Estimates, from a fitted model

# ML-estimated hardness [GPa]; ML-estimated melting temperature [kelvin]; ML-estimated volume per atom [Å³]
CaSb7Au3 2.81 900 26.1
Lu2MnCuO6 12.0 1800 10.87
B2NiTi 21.3 2100 9.24
SrSiGa2S6 5.00 1300 22.0
VBW 20.9 2800 11.22
Te4P3 (space group R-3) 1.42 610 28.6
Fe0.97Sb1.791P0.199As0.02O4 2.89 1100 15.24
manganese bismuth rhodium silicide Mn1.74Bi0.92Rh5Si2 5.6 1500 14.58